Y5Be5Ru6Rh9 [Pm-3m] / ML-r²SCAN (remark: without LO-TO splitting) / highest zone-center phonon 407 cm-1